# Surrogate-model predictions for possibly hypothetical materials

compound; symmetry; method; real part ε1 of the complex permittivity for 633 nm light
SrCa3Ga2; P6/mmm; ML-r2SCAN; -7.6
Ba2CuO2Se; P4/mmm; ML-r2SCAN; 4.0